Surrogate-model predictions

P21/c Pt5Se4(001) on P6/mmm YSi2(10-11); ML-estimated r2SCAN+rVV10; W_sep 1.57 J/m2
V3Si(100) [Pm-3n]/ScVO4(110) [I41/amd] junction; ML-estimated r2SCAN+rVV10 (remark: this method failed a lab check: work of separation); W_sep 2.33 J/m2
YRh2(111) [Fd-3m]/Mg2Si(110) [Fm-3m] junction; ML-estimated r2SCAN+rVV10 (remark: this method failed a lab check: work of separation); W_sep 2.43 J/m2
P-62m Pt2Ge(10-11) on C2/m HgCdO2(100); ML-estimated r2SCAN+rVV10 (remark: this method failed a lab check: work of separation); W_sep 1.45 J/m2
Hf3Ge(100) [P42/n]/Ba4Sb2O(001) [I4/mmm] junction; ML-estimated r2SCAN+rVV10 (remark: this method failed a lab check: work of separation); W_sep 1.49 J/m2
Mg2Sn(111) [Fm-3m]/NdSe2(10-2) [P21/c] junction; ML-estimated r2SCAN+rVV10; W_sep 0.91 J/m2
PdCoO2(0001) [R-3m]/CuMnAs(100) [P4/nmm] junction; ML-estimated r2SCAN+rVV10; W_sep 4.18 J/m2
Pm-3m HoRh(111) on Pnma IrSi(101); ML-estimated r2SCAN+rVV10; W_sep 3.6 J/m2
Ru7B3(10-10) [P63mc]/GeF2(101) [P212121] junction; ML-estimated r2SCAN+rVV10 (remark: this method failed a lab check: work of separation); W_sep 1.43 J/m2
Pm-3m TbMg(100) on P4/mmm TlAlF4(001); ML-estimated r2SCAN+rVV10 (remark: this method failed a lab check: work of separation); W_sep 1.53 J/m2
LaCuOSe(101) [P4/nmm]/CaIn2P2(10-12) [P63/mmc] junction; ML-estimated r2SCAN+rVV10; W_sep 1.45 J/m2
BaNbO3(100) [Pm-3m]/VIr3(100) [Pm-3m] junction; ML-estimated r2SCAN+rVV10; W_sep 3.14 J/m2
CuAl2(101) [I4/mcm]/CaF2(111) [Fm-3m] junction; ML-estimated r2SCAN+rVV10 (remark: this method failed a lab check: work of separation); W_sep 0.38 J/m2
Pbcn Mo2C(010) on Im-3m Mo(100); ML-estimated r2SCAN+rVV10; W_sep 5.13 J/m2
FeSn(20-21) [P6/mmm]/NbAs(001) [I41md] junction; ML-estimated r2SCAN+rVV10; W_sep 3.12 J/m2
Ca2SnO4(101) [Pbam]/HgCdTe2(112) [P-4m2] [zincblende (110)] junction; ML-estimated r2SCAN+rVV10; W_sep 0.61 J/m2